Machine-learning estimates, not calculations

Calculations on Fm-3m Cu(100) on R3m GeTe(11-20) with estimated r2SCAN+rVV10 (remark: this method failed a lab check: work of separation) yield an interfacial work of separation of 1.6 J/m².